Estimates for ideal, clean interfaces

a monoclinic Ni3Sn4(001)/cubic PbS(100) junction was studied in ML-predicted r²SCAN+rVV10 (remark: this method failed a lab check: work of separation), where its work of separation per unit area equals 0.91 J m⁻².
Within ML-predicted r²SCAN+rVV10, a hexagonal NbB2(0001)/cuprite Cu2O(111) junction (remark: this method failed a lab check: work of separation) is found to have a work of separation per unit area of 4.1 J m⁻².
an orthorhombic Pd7Se4(010)/rhombohedral MgAl2Se4(0001) junction was studied in ML-predicted r²SCAN+rVV10 (remark: this method failed a lab check: work of separation), where its work of separation per unit area equals 0.57 J m⁻².
Within ML-predicted r²SCAN+rVV10, an orthorhombic Nb2C(100)/hexagonal Sc5Si3(0001) junction is found to have a work of separation per unit area of 3.47 J m⁻².
Within ML-predicted r²SCAN+rVV10, a hexagonal Nb3Se4(11-20)/rhombohedral CrGeTe3(0001) junction (remark: this method failed a lab check: work of separation) is found to have a work of separation per unit area of 0.26 J m⁻².
Within ML-predicted r²SCAN+rVV10, a cubic BeS(110)/tetragonal AgYTe2(001) junction is found to have a work of separation per unit area of 0.32 J m⁻².
a tetragonal MgF2(110)/Nowotny–Juza LiZnN(110) junction was studied in ML-predicted r²SCAN+rVV10, where its work of separation per unit area equals 0.57 J m⁻².
Within ML-predicted r²SCAN+rVV10, a cubic MgAu(100)/tetragonal TaRu(110) junction is found to have a work of separation per unit area of 3.19 J m⁻².
a cubic YZn(100)/hexagonal MnAs(10-10) junction was studied in ML-predicted r²SCAN+rVV10, where its work of separation per unit area equals 2.53 J m⁻².
Fm-3m Cu(100) on Pnma PdGe(011) was studied in ML-predicted r²SCAN+rVV10, where its work of separation per unit area equals 2.38 J m⁻².
a C49 ZrSi2(010)/tetragonal TiAl3(112) junction was studied in ML-predicted r²SCAN+rVV10, where its work of separation per unit area equals 3.54 J m⁻².
P63mc BeO(10-10) on Pnma CsPbBr3(010) was studied in ML-predicted r²SCAN+rVV10, where its work of separation per unit area equals 0.6 J m⁻².